a V₈Ga₂Al(221) slab (space group C2/m, no. 12) was studied in ML-DFT-r2SCAN, where its workfunction equals 4.27 eV.

a Fe₁₅Co(211) slab (space group Pm-3m, no. 221) was studied in ML-DFT-r2SCAN, where its workfunction equals 4.12 eV.